Calculated results with some random noise added

Within approximate r2SCAN, Ga interstitial, q = +1 in InP (space group F-43m) (zinc-blende) is found to have an energy barrier for diffusion (excluding formation) (in all three dimensions) of 0.94 eV.